(111) MnPtIr surface (space group P4/mmm)
functional: ML-r²SCAN
vacuum work function: 4.81 eV

(01-15) Y5Se4S surface (space group R3m)
functional: ML-r²SCAN
vacuum work function: 2.80 eV